Estimates from a network trained on simulations for known or invented materials (not calculations)

[ML-DFT-r2SCAN] K2Pt(CS)6 in P-31m: m* of holes parallel to the (001) plane = 4.3 m_0
[ML-DFT-r2SCAN] trigonal Pu2NaCr3O9 in P-3m1: m* of holes parallel to the (001) plane = 9.1 m_0
[ML-DFT-r2SCAN] tetragonal Co2Ca4BaN4 in P4/ncc: m* of holes parallel to the (001) plane = 18.5 m_0
[ML-DFT-r2SCAN] rhombohedral ZrMgLa2O6 in R-3: m* of holes parallel to the (001) plane = 2.39 m_0